| Crystal | Functional | Energy per unit area to separate the interface into unrelaxed slabs [J/m2] |
|---|---|---|
| Ag (100)/1L-ZrS3 | ML-r2SCAN+rVV10 | 0.77 |
| AuAl2 (111)/1L-MoSe2 | ML-r2SCAN+rVV10 | 0.61 |
| Ga (010)/1L-BiOI | ML-r2SCAN+rVV10 | 0.26 |
| HfTe2/1L-GeS | ML-r2SCAN+rVV10 | 0.27 |
| monolayer WSSe (S side down) on TiC(100) | ML-r2SCAN+rVV10 | 0.43 |
| AuIn2 (111)/1L-Bi2Te3 | ML-r2SCAN+rVV10 | 0.49 |
| RhTe2/1L-α-In2Se3 (tetrahedral In down) | ML-r2SCAN+rVV10 | 0.28 |
| Tl (10-10)/1L-HfSe2 | ML-r2SCAN+rVV10 | 0.48 |